Machine-learning estimates, not calculations

| Compound | Method | Remark | Result |
|---|---|---|---|
| tetragonal NbP(101) on triclinic In₄Sn₃O₁₂(001) | ML-estimated r2SCAN+rVV10 | this method failed a lab check: work of separation | separation work 2.22 J m-2 |
| hexagonal Tm(0001) on hexagonal PdTe(0001) | ML-estimated r2SCAN+rVV10 | - | separation work 3.62 J m-2 |
| P6/mmm LaCu2(0001) on P-3m1 SrMg2Sb2(10-11) | ML-estimated r2SCAN+rVV10 | this method failed a lab check: work of separation | separation work 1.26 J m-2 |
| P63/mmc TiSe(10-10) on F-43m AlSb(110) | ML-estimated r2SCAN+rVV10 | this method failed a lab check: work of separation | separation work 0.58 J m-2 |
| Ba(110) on O-terminated delafossite-type PdCoO₂(0001) | ML-estimated r2SCAN+rVV10 | this method has passed no lab check, and failed one on pairs that react | ideal work of separation (W_sep) 4.37 J m-2 |
| R-3c Ga2O3(01-12) on Fm-3m Rb2S(110) | ML-estimated r2SCAN+rVV10 | - | separation work 0.8 J m-2 |
| cubic CdS(100) on cubic AlAs(110) | ML-estimated r2SCAN+rVV10 | - | separation work 1.24 J m-2 |
| hexagonal MoS₂(0001) on hexagonal BN(0001) | ML-estimated r2SCAN+rVV10 | - | separation work 0.34 J m-2 |
| cubic GaSb(110) on cubic CsH(110) | ML-estimated r2SCAN+rVV10 | - | separation work 1.06 J m-2 |
| monoclinic Nb₂O₅(100) on orthorhombic CaCl₂(110) | ML-estimated r2SCAN+rVV10 | - | separation work 0.65 J m-2 |
| Fm-3m ErAs(100) on Fm-3m ZrN(100) | ML-estimated r2SCAN+rVV10 | - | separation work 1.4 J m-2 |
| Fm-3m YSe(100) on R-3m AgScO2(01-12) | ML-estimated r2SCAN+rVV10 | this method failed a lab check: work of separation | separation work 1.36 J m-2 |
| cubic VN(100) on cubic NdTe(100) | ML-estimated r2SCAN+rVV10 | - | separation work 1.12 J m-2 |
| cubic TaC(100) on tetragonal Ni₂B(101) | ML-estimated r2SCAN+rVV10 | - | separation work 3.78 J m-2 |
| orthorhombic Nb₂C(100) on tetragonal K₂HgO₂(001) | ML-estimated r2SCAN+rVV10 | this method failed a lab check: work of separation | separation work 2.61 J m-2 |
| cubic VN(100) on tetragonal RuO₂(110) | ML-estimated r2SCAN+rVV10 | - | separation work 2.14 J m-2 |
| Ru(0001) on Sr-ended SrMoO3(001) (cubic perovskite structure) | ML-estimated r2SCAN+rVV10 | this method has passed no lab check, and failed one on pairs that react | ideal work of separation (W_sep) 1.41 J m-2 |
| Imm2 Cu2GeTe3(121) on P-62m Pd2Si(11-21) | ML-estimated r2SCAN+rVV10 | - | separation work 1.51 J m-2 |
| cubic Al(100) on SiC(110) [F-43m] | ML-estimated r2SCAN+rVV10 | this method failed a lab check: work of separation | separation work 2.58 J m-2 |
| cubic ScSb(100) on cubic VTc(100) | ML-estimated r2SCAN+rVV10 | - | separation work 4.12 J m-2 |
| monoclinic Ca₃WO₆(10-1) on rhombohedral YOF(0001) | ML-estimated r2SCAN+rVV10 | - | separation work 1.11 J m-2 |
| P63/mmc V2AlC(0001) on Pm-3m ZrRh3(100) | ML-estimated r2SCAN+rVV10 | - | separation work 5.67 J m-2 |
| tetragonal Ti₅Te₄(110) on tetragonal Sn(100) | ML-estimated r2SCAN+rVV10 | - | separation work 0.59 J m-2 |
| tetragonal MnIr(110) on hexagonal Nd(0001) | ML-estimated r2SCAN+rVV10 | - | separation work 3.18 J m-2 |